Properties predicted by machine learning (not simulated directly).

V6BeZrLi3Rb3O21 (#166) was studied in ML-r²SCAN, where its electron effective mass equals 4.8 m_e.
Within ML-r²SCAN, GaMgNiSc (#216) is found to have a shear modulus of 45.7 GPa.
Within an ML model of a dielectric-dependent hybrid+SOC, β-Al0.5In0.25Ga1.25O3/β-Al0.5Ga1.5O3 on β-Ga2O3(010) (remark: this method failed a lab check) is found to have a hole barrier from the first layer into the second of 0.03 eV.
Within ML-HSE06+SOC, the Si1−xGex (x = 0.6875)/InxAl1−xP (x = 0.9375) heterojunction (substrate: InAs0.875P0.125(001)) (remark: this method failed a lab check) is found to have an electron barrier from the first layer into the second of 0.39 eV.
The N_O defect in beta′-Mo3Gd2O12 (growth conditions giving the lowest defect formation energy) was studied in ML-r2SCAN with HSE06 band edges (remark: further charges may be stable), where its formation energy with Fermi level in mid gap equals 3.33 eV.
the ZnS1−xTex (x = 0.375)/GaAs heterojunction (substrate: GaAs(001)) was studied in ML-HSE06+SOC (remark: this method failed a lab check), where its electron barrier from the first layer into the second equals -0.26 eV.
Within ML-r2SCAN with HSE06 band edges, S vacancy in Sb4TeS5 (Pmn21) (in the growth that favours it most) (remark: further charges may be stable) is found to have a formation energy with Fermi level in mid gap of 0.54 eV.
One platinum and one beryllium atom with their lattice sites swapped in PtBeF6 (#148) (charge: 0) was studied in ML-r²SCAN, where its energy to exchange two nearby atoms equals 3.00 eV.
the LiCl(100)/Mo3Si(110) interface was studied in ML-r2SCAN+rVV10 (remark: this method failed a lab check), where its work of separation equals 0.93 J/m².
Within ML-r2SCAN+rVV10, Ni9Re5Cr6 (#166) is found to have a shear modulus of 120 GPa.
Within ML-r2SCAN+rVV10 with HSE06 band edges, P4/nmm SrTiN2(001) on F-43m HoNiSb(100) (remark: 4f levels left out) is found to have a valence offset (film less substrate) of -1.15 eV.
C14H14CdCl2N2O4 (#2) was studied in ML-r2SCAN+rVV10, where its hole mass equals 7.1 m_e.
Within ML-r2SCAN+rVV10, the MgAl2Se4(0001)/CdSnP2(100) interface (remark: this method failed a lab check) is found to have a work of separation of 0.20 J/m².
Sb5RuPt15 (P4/mmm) was studied in ML-r²SCAN, where its plasma frequency equals 2.82 eV.
Within ML-r²SCAN, one gold and one zirconium atom with their lattice sites swapped in AlAuZr (#186) (charge: 0) is found to have an energy to exchange two nearby atoms of 3.10 eV.
Within ML-r²SCAN, the (210) surface plane of Sr2NaNH2 (#62) (from the bulk band edges) is found to have an ionization potential of 2.98 eV.